Formula & Space group & Functional & Remark & Result \\
\hline
layered perovskite Ti2Pr2O7 & - & ML-r²SCAN & - & 13 component of the elastic stiffness tensor in Voigt notation 105 GPa \\
MnCo9O20 & No. 2 & ML-r2SCAN+U+rVV10 & - & electron effective mass m_n* (density of states) 11 m_e \\
Ba4Zn5Fe2Te4PtO9 & C2 & ML-r2SCAN+rVV10 & - & m_h* along c 6 m_e \\
InAuY2 & No. 123 & ML-r²SCAN & probably metallic, and in good metals electrons carry most of the heat & minimal lattice thermal conductivity (k_min) 0.51 W/(m K) \\